Estimates for ideal, clean interfaces

Compound, Theory, Interfacial work of separation [J m-2]
Pm-3m TaIr3(111) on P63/mmc Pm(0001), ML-predicted r2SCAN+rVV10, 3.8
Cu2ZnGeS4(110) [I-42m] grown on Sc2S3(001) [Fddd], ML-predicted r2SCAN+rVV10, 0.87